According to ML-GGA-PBEsol, Ti5Te4 (I4/m, tetragonal) has an intrinsic resistivity at 300 K of 125 μΩ·cm.

At the ML-r²SCAN level, Mg5Sc4Al5Sn6 (P-31m, trigonal) shows an intrinsic resistivity at 300 K of 26.3 μΩ·cm.

At the ML-r²SCAN level, TiTa5B12 (P6/mmm, hexagonal) shows an intrinsic resistivity at 300 K of 12.1 μΩ·cm.

According to ML-GGA-PBEsol, YTiGe (I4/mmm, tetragonal) has an intrinsic resistivity at 300 K of 70 μΩ·cm.

At the ML-PBEsol with spin–orbit coupling level, aluminium monotelluride (AlTe) (Fm-3m, cubic) shows an intrinsic resistivity at 300 K of 19.0 μΩ·cm.

At the ML-r²SCAN level, LaNiAuAl5 (Imm2, orthorhombic) shows an intrinsic resistivity at 300 K of 13.8 μΩ·cm.

According to ML-r²SCAN, Ca7Mg9Sn4Ir2Rh6 (P31m, trigonal) has an intrinsic resistivity at 300 K of 36.7 μΩ·cm.

According to ML-r²SCAN, Li3In2 (R-3m, rhombohedral) has an intrinsic resistivity at 300 K of 11.9 μΩ·cm.

According to ML-r²SCAN, YAlCu3Rh6 (P-62m, hexagonal) has an intrinsic resistivity at 300 K of 36.5 μΩ·cm.

At the ML-r²SCAN level, Pt7Cu3 (P6_3mc, hexagonal) shows an intrinsic resistivity at 300 K of 26.2 μΩ·cm.

At the ML-GGA-PBEsol level, YScTeSe (Fm-3m, cubic) shows an intrinsic resistivity at 300 K of 58 μΩ·cm.

According to ML-r²SCAN, RhP3 (Cmce) has an intrinsic resistivity at 300 K of 52 μΩ·cm.